Estimates, from a fitted model

Columns: ML-estimated Debye temperature [K]; ML-estimated Young modulus [GPa]
Nb0.67Ru1.33 intermetallic, 370 256
GdNiMg intermetallic, 244 66
Al5GaRu6 intermetallic, 475 275
PrZnAl, 303 100
BaPPd, 240 82
FeP12Os4 [No. 204], 532 332
Mn2GaB2 (manganese gallium boride), 564 226
KPdSb (potassium palladium antimonide), 178 36.0
Ge7Br3, 209 37.3
CeNi2B2N [No. 139], 468 227